Zn28W5.8Sn4.5In2.9O58.8 glass
functional: ML-r2SCAN+rVV10
remark: a learned potential made the glass
energy of formation: -1.76 eV per atom

SiB4.867C0.8 glass (2.234 g/cm3)
functional: ML-r2SCAN+rVV10
remark: a learned potential made the glass
energy of formation: 0.32 eV per atom

non-crystalline FeZrC (atomic ratio Fe:Zr:C = 93:5:2)
functional: ML-DFT-r2SCAN
remark: a learned potential made the glass
energy of formation: 0.12 eV per atom

CoBTe glass (atomic ratio Co:B:Te = 34:49:17)
functional: ML-r2SCAN+rVV10
remark: a learned potential made the glass
energy of formation: 0.07 eV per atom

B13.6Si9.6Y7Zr6.6O63.2 glass
functional: ML-r2SCAN+rVV10
remark: a learned potential made the glass
energy of formation: -3.13 eV per atom

TaH glass (atomic ratio Ta:H = 83:17, 2.841 g/cm3)
functional: ML-r2SCAN+rVV10
remark: a learned potential made the glass
energy of formation: 0.36 eV per atom

amorphous Nb79N21 oxynitride with 48% N
functional: ML-r2SCAN+rVV10
remark: a learned potential made the glass
energy of formation: -1.91 eV per atom

Sn17.7Zn16.9Mg6.6O58.8 glass
functional: ML-r2SCAN+rVV10
remark: a learned potential made the glass
energy of formation: -1.85 eV per atom

TiC glass (atomic ratio Ti:C = 23:77, 2.777 g/cm3)
functional: ML-r2SCAN+rVV10
remark: a learned potential made the glass
energy of formation: 0.24 eV per atom

non-crystalline IrCaSiB (atomic ratio Ir:Ca:Si:B = 62:18:5:15)
functional: ML-DFT-r2SCAN
remark: a learned potential made the glass
energy of formation: -0.28 eV per atom

non-crystalline CoHfB (atomic ratio Co:Hf:B = 63:17:20)
functional: ML-DFT-r2SCAN
remark: a learned potential made the glass
energy of formation: -0.14 eV per atom

non-crystalline TiZrHf (atomic ratio Ti:Zr:Hf = 59:38:3)
functional: ML-DFT-r2SCAN
remark: a learned potential made the glass
energy of formation: 0.15 eV per atom

CoZrB glass (atomic ratio Co:Zr:B = 47:9:44)
functional: ML-DFT-r2SCAN
remark: a learned potential made the glass
energy of formation: -0.17 eV per atom

GeSbS glass (atomic ratio Ge:Sb:S = 21:9:70)
functional: ML-r2SCAN+rVV10
remark: a learned potential made the glass
energy of formation: -0.21 eV per atom

SrSbSe glass (atomic ratio Sr:Sb:Se = 20:69:11)
functional: ML-r2SCAN+rVV10
remark: a learned potential made the glass
energy of formation: -0.39 eV per atom

amorphous Ge30In15Te24Sb31
functional: ML-r2SCAN+rVV10
remark: a learned potential made the glass
energy of formation: 0.02 eV per atom